{"formula": "tetragonal Ir4Ga8B", "sg": "I41/acd", "case": "Ir–B antisite pair, charge: 0", "xc": "ML-r2SCAN", "total energy change on exchanging the positions of two nearby atoms [eV]": 1.80}
{"formula": "orthorhombic Mg3Ga4HgAs4", "sg": "Cmcm", "case": "Ga–As antisite pair, charge: 0", "xc": "ML-r2SCAN", "total energy change on exchanging the positions of two nearby atoms [eV]": 1.24}
{"formula": "hexagonal YFe3Ge2", "sg": "P63/mmc", "case": "Ge–Fe antisite pair, charge: 0", "xc": "ML-r2SCAN", "total energy change on exchanging the positions of two nearby atoms [eV]": 1.61}
{"formula": "cubic GaP", "sg": "F-43m", "case": "Ga–P antisite pair, charge: 0", "xc": "ML-r2SCAN", "total energy change on exchanging the positions of two nearby atoms [eV]": 3.12}
{"formula": "hexagonal LaPtBi", "sg": "P63mc", "case": "La–Pt antisite pair, charge: 0", "xc": "ML-r2SCAN", "total energy change on exchanging the positions of two nearby atoms [eV]": 5.07}
{"formula": "monoclinic Tb4MgHgS8", "sg": "P21/m", "case": "Mg–Tb antisite pair, charge: 0", "xc": "ML-r2SCAN", "total energy change on exchanging the positions of two nearby atoms [eV]": 0.60}
{"formula": "tetragonal HfZn2", "sg": "I41/amd", "case": "Zn–Hf antisite pair, charge: 0", "xc": "ML-r2SCAN", "total energy change on exchanging the positions of two nearby atoms [eV]": 1.94}
{"formula": "hexagonal NbSi2", "sg": "P6422", "case": "Si–Nb antisite pair, charge: 0", "xc": "ML-r2SCAN", "total energy change on exchanging the positions of two nearby atoms [eV]": 4.94}